ML-GW (G₀W₀@r2SCAN) gives YAlTeO6 in P-31c a predicted band gap of 6.63 eV. ML-DFT-HSE06 predicts that SnBi8Se in I4 has a predicted band gap of 0.00 eV. ML-r2SCAN+rVV10 with HSE06 band edges gives the Os (0001)–1L-WSi$_2$N$_4$ interface (remark: this method failed a lab check) an electron barrier of 1.63 eV. ML-r2SCAN+rVV10, quasi-harmonic to first order gives BaZrBi in P4/nmm a mean linear thermal expansion at 300 K by r2SCAN of 11.8 10⁻⁶/K.